Machine-learning estimates, not calculations

[surrogate HSE06] HfO2 (space group Pca21), Ca replacing a Hf atom next to substitutional Nb on the Hf sublattice (remark: shallow levels aren't counted): transition level below conduction band (+1/-1) = 5.05 eV
[estimated HSE06] beta-Si3N4 (space group P63/m), first-neighbour pair formed by substitutional P on the Si site and Ga at a site normally held by N: binding energy of the complex formed via Ga_N(-2) + P_Si(-1) → Ga_N–P_Si(-3) = 2.01 eV
[ML-predicted HSE06] alpha-quartz SiO2, single Y atom replacing Si next to Sr at a site normally held by Si (remark: shallow levels aren't counted): -2/-3 ionization level above the VBM = 4.68 eV
[surrogate HSE06] bixbyite In2O3, Mg_In substitutional defect in the first coordination shell of Fe substituting for In (remark: shallow levels aren't counted): thermodynamic charge transition level (+1/0) from the valence band = 0.5 eV